Properties predicted by machine learning for known or invented materials (not calculations).

We ran ML-r2SCAN with HSE06's shift on amorphous Al0.58Sr0.28Si0.14ON0.28 (remark: a learned potential made the glass; this method failed a lab check) and found that its refractive index at 633 nm is 1.758. We ran ML-r2SCAN with HSE06's shift on amorphous La2O3–HfO2–PbO (35.1 mol% La2O3, 40.5 mol% HfO2, 24.3 mol% PbO) (remark: a learned potential made the glass; this method failed a lab check) and found that its refractive index at 633 nm is 2.152. We ran ML-r2SCAN with HSE06's shift on amorphous SnO2–SiO2–SrO–Ta2O5 (69.5 mol% SnO2, 12.6 mol% SiO2, 12.6 mol% SrO, 5.3 mol% Ta2O5) (remark: a learned potential made the glass; this method failed a lab check) and found that its refractive index at 633 nm is 1.953. When amorphous Mo73Zr12Ti10Hf5 oxide is calculated with ML-r2SCAN with HSE06's shift (remark: a learned potential made the glass; this method failed a lab check), the refractive index at 633 nm is 1.992. When amorphous Al2O3–SiO2 (65.3 mol% Al2O3, 34.7 mol% SiO2) is calculated with ML-r2SCAN with HSE06's shift (remark: a learned potential made the glass; this method failed a lab check), the refractive index at 633 nm is 1.636. We ran ML-r2SCAN with HSE06's shift on amorphous B73H23N4 (ρ = 1.746 g/cm³) (remark: a learned potential made the glass; this method failed a lab check) and found that its refractive index at 633 nm is 2.70. We ran ML-r2SCAN with HSE06's shift on amorphous Ga2O3–SnO2–MgO (37 mol% Ga2O3, 39.7 mol% SnO2, 23.3 mol% MgO) (remark: a learned potential made the glass; this method failed a lab check) and found that its refractive index at 633 nm is 1.927. We ran ML-r2SCAN with HSE06's shift on amorphous B2O3–Ta2O5–SiO2 (49.1 mol% B2O3, 36.1 mol% Ta2O5, 14.8 mol% SiO2) (remark: a learned potential made the glass; this method failed a lab check) and found that its refractive index at 633 nm is 1.777. When amorphous In2O3–SiO2 (33.3 mol% In2O3, 66.7 mol% SiO2) is calculated with ML-r2SCAN with HSE06's shift (remark: a learned potential made the glass; this method failed a lab check), the refractive index at 633 nm is 1.767. When amorphous TiO2–MgO–SiO2 (74 mol% TiO2, 13 mol% MgO, 13 mol% SiO2) is calculated with ML-r2SCAN with HSE06's shift (remark: a learned potential made the glass; this method failed a lab check), the refractive index at 633 nm is 2.199. When amorphous BaO–La2O3–P2O5–Na2O (71.8 mol% BaO, 19.9 mol% La2O3, 5.1 mol% P2O5, 3.2 mol% Na2O) is calculated with ML-r2SCAN with HSE06's shift (remark: a learned potential made the glass; this method failed a lab check), the refractive index at 633 nm is 1.954. When amorphous B48In27Ba18La7 oxynitride with 23% N is calculated with ML-r2SCAN with HSE06's shift (remark: a learned potential made the glass; this method failed a lab check), the refractive index at 633 nm is 1.894. When amorphous MgO–SiO2–WO3 (45 mol% MgO, 35 mol% SiO2, 20 mol% WO3) is calculated with ML-r2SCAN with HSE06's shift (remark: a learned potential made the glass; this method failed a lab check), the refractive index at 633 nm is 1.699. We ran ML-r2SCAN with HSE06's shift on amorphous SiO2–ZrO2–GeO2 (62 mol% SiO2, 25 mol% ZrO2, 13 mol% GeO2) (remark: a learned potential made the glass; this method failed a lab check) and found that its refractive index at 633 nm is 1.636. When amorphous Si64N36 (ρ = 2.586 g/cm³) is calculated with ML-r2SCAN with HSE06's shift (remark: a learned potential made the glass; this method failed a lab check), the refractive index at 633 nm is 3.19. When amorphous Ta2O5–HfO2–SiO2 (32.5 mol% Ta2O5, 38.4 mol% HfO2, 29.1 mol% SiO2) is calculated with ML-r2SCAN with HSE06's shift (remark: a learned potential made the glass; this method failed a lab check), the refractive index at 633 nm is 1.945. When amorphous Te0.83Y0.17O0.8N0.74 is calculated with ML-r2SCAN with HSE06's shift (remark: a learned potential made the glass; this method failed a lab check), the refractive index at 633 nm is 2.264. We ran ML-r2SCAN with HSE06's shift on amorphous Nb2O5–ZrO2–TeO2 (51.5 mol% Nb2O5, 33.3 mol% ZrO2, 15.2 mol% TeO2) (remark: a learned potential made the glass; this method failed a lab check) and found that its refractive index at 633 nm is 2.162. When amorphous HfO2–Al2O3–SiO2–La2O3 (51 mol% HfO2, 25.5 mol% Al2O3, 18.3 mol% SiO2, 5.2 mol% La2O3) is calculated with ML-r2SCAN with HSE06's shift (remark: a learned potential made the glass; this method failed a lab check), the refractive index at 633 nm is 1.860. When amorphous Hf82Zr10Si8 oxide is calculated with ML-r2SCAN with HSE06's shift (remark: a learned potential made the glass; this method failed a lab check), the refractive index at 633 nm is 2.062. When amorphous Si78H22 at 2.229 g/cm³ is calculated with ML-r2SCAN with HSE06's shift (remark: a learned potential made the glass; this method failed a lab check), the refractive index at 633 nm is 3.94. When amorphous BaO–SnO2–HfO2 (60 mol% BaO, 21 mol% SnO2, 19 mol% HfO2) is calculated with ML-r2SCAN with HSE06's shift (remark: a learned potential made the glass; this method failed a lab check), the refractive index at 633 nm is 1.917. We ran ML-r2SCAN with HSE06's shift on amorphous Al59Y26Si15 oxide (remark: a learned potential made the glass; this method failed a lab check) and found that its refractive index at 633 nm is 1.730. When amorphous GeO2–BaO (77 mol% GeO2, 23 mol% BaO) is calculated with ML-r2SCAN with HSE06's shift (remark: a learned potential made the glass; this method failed a lab check), the refractive index at 633 nm is 1.736.